Rough figures, taken from calculations and perturbed at random

monoclinic HfO2, nearest-neighbour configuration of interstitial F and the C_O substitutional defect | approximate HSE06 (remark: C_O–F_i(+4) can rearrange into a lower defect; C_O–F_i can rearrange into a lower defect; F_i can rearrange into a lower defect) | reaction energy gain for C_O(+5) + F_i(-1) → C_O–F_i(+4): 2.38 eV